Surrogate-model predictions

the Os(0001)/HfS3(001) interface was studied in ML-r2SCAN+rVV10 (remark: this method failed a lab check: work of separation), where its work of separation equals 1.52 J/m².
the YZn(110)/Na4OI2(001) interface was studied in ML-r2SCAN+rVV10 (remark: this method failed a lab check: work of separation), where its work of separation equals 0.34 J/m².
the Cu2GeTe3(121)/Pt3Si(110) interface was studied in ML-r2SCAN+rVV10, where its work of separation equals 1.85 J/m².
Within ML-r2SCAN+rVV10, the Ni3S2(10-11)/Cs2Se3(010) interface (remark: this method failed a lab check: work of separation) is found to have a work of separation of 0.64 J/m².
Within ML-r2SCAN+rVV10, Fm-3m PbSe(111) on F-43m ZnS(111)A is found to have a work of separation of 0.46 J/m².
the hexagonal YSi2(11-20)/Ti3B4(001) interface was studied in ML-r2SCAN+rVV10, where its work of separation equals 2.54 J/m².
Within ML-r2SCAN+rVV10, I4/mmm In(101) on Fm-3m TiC(100) is found to have a work of separation of 1.55 J/m².
Within ML-r2SCAN+rVV10, P6/mmm NbAu2(11-20) on I-42d CuAlS2(101) (remark: this method failed a lab check: work of separation) is found to have a work of separation of 1.59 J/m².
Within ML-r2SCAN+rVV10, R-3m B6As(10-11) on R-3 Ba2BiSbO6(11-20) is found to have a work of separation of 2.59 J/m².
Within ML-r2SCAN+rVV10, the Ba2Nb5O9(001)/Nb3Au(100) interface is found to have a work of separation of 2.09 J/m².
Fm-3m Mg2Si(111) on Fm-3m NaCl(100) was studied in ML-r2SCAN+rVV10, where its work of separation equals 0.4 J/m².
the SmRh(100)/trigonal GeO2(01-11) interface was studied in ML-r2SCAN+rVV10 (remark: this method failed a lab check: work of separation), where its work of separation equals 3.68 J/m².